Approximate values from a learned model for real and hypothetical materials

Q: What does ML-r²SCAN give for ScZnZr (#129)?
A: The optical dielectric constant (real part, 633 nm) is -1.1.

Task: estimate the ML-r²SCAN result for Hf4AlV3GaGe3 (R-3m).
Answer: optical dielectric constant (real part, 633 nm) 6.0

Q: What does ML-r²SCAN give for Ag3GaZn (#12)?
A: The optical dielectric constant (real part, 633 nm) is -18.1.

Task: estimate the ML-r²SCAN result for Ge2MnTaY2 (#115).
Answer: optical dielectric constant (real part, 633 nm) 6.5

Task: estimate the ML-r²SCAN result for Rh2SrTi3 (#123).
Answer: optical dielectric constant (real part, 633 nm) -0.8

Q: What does ML-r²SCAN give for Au3LaSc2 (#123)?
A: The optical dielectric constant (real part, 633 nm) is -3.6.

Task: estimate the ML-r²SCAN result for B3Ti2Zn (#8).
Answer: optical dielectric constant (real part, 633 nm) 4.7

Task: estimate the ML-r²SCAN result for Ge2La3Sb9 (#71).
Answer: optical dielectric constant (real part, 633 nm) -2.3

Q: What does ML-r²SCAN give for Cr3Ge2Hf (#194)?
A: The optical dielectric constant (real part, 633 nm) is 6.5.

Q: What does ML-r²SCAN give for In14La8Ni9PdY6 (#64)?
A: The optical dielectric constant (real part, 633 nm) is -1.2.

Task: estimate the ML-r²SCAN result for Mg2Fe3Ga5Si5 (P-6m2).
Answer: optical dielectric constant (real part, 633 nm) 15.7

Q: What does ML-r2SCAN+rVV10 give for AlMgPtSbSc (#160)?
A: The optical dielectric constant (real part, 633 nm) is 8.9.